Values estimated by a neural network

ML-r2SCAN gives C14H17N3 (P-1) an electronic permittivity by r2SCAN of 2.90.

ML-r2SCAN gives a dilute Mn solute in Mo (Pm-3n) a heat of solution from its element of 0.25 eV.

ML-r2SCAN gives the neutral lithium vacancy (V_Li) in LiP3O8 (P21/c) (Li-rich limit) a formation energy of 6.79 eV.

ML-r2SCAN gives LaY3HgPd6Pb (Fm-3m) a plasma frequency of 4.07 eV.

ML-r2SCAN+U gives Ti2Cr3La3Ba2O15 (Cmmm) a hole mass of 6.7 m_e.

ML-r2SCAN predicts that Al2Ti2Mg (P4/mbm) has a bulk modulus of 94 GPa.

ML-DD-RSH-CAM predicts that a substitutional strontium impurity at the silver site (Sr_Ag) in AgCsO (I4/mmm) (remark: further charges may be stable) has a transition level above valence band (+1/0) of 3.49 eV.

an ML model of a dielectric-dependent hybrid + SOC gives the PbTiO3/Sr0.5Ca0.5HfO3 heterojunction grown on SrTiO3(001) (remark: this method failed a lab check) an electron barrier from the first layer into the second of 2.60 eV.

ML-r2SCAN+rVV10 gives SnTl3K3Br8 (R-3m) a hole mass of 3.06 m_e.

ML-r2SCAN predicts that the neutral boron vacancy (V_B) in Al3GaB5 (P-3m1) (B-rich limit) has a formation energy of 1.31 eV.

ML-r2SCAN+rVV10 predicts that monolayer PbI2 on Pd(100) has a unrelaxed work of separation of 1.61 J/m².

ML-r2SCAN predicts that Pd3Mo(111) surface (Pm-3m) has an adsorption energy of O by r2SCAN of -1.03 eV.

ML-DD-RSH-CAM predicts that a substitutional vanadium impurity at the scandium site in Sc2BaSi3O10 (P21/m) (remark: further charges may be stable) has a transition level above valence band (+1/0) of 2.71 eV.

ML-r2SCAN with HSE06's shift predicts that amorphous Si77Ca23 oxynitride with 14% N (remark: a learned potential made the glass; this method failed a lab check) has an estimated Tauc gap of 5.94 eV.

ML-r2SCAN on a learned potential's paths gives copper vacancy diffusion in Cu (Fm-3m) (path: the easiest) a migration barrier of 0.80 eV.

ML-r2SCAN predicts that SrSnB2O6 (R-3) has a mean lattice thermal conductivity with one isotope of each element at 300 K by the Boltzmann equation in r2SCAN of 7.7 W/(m K).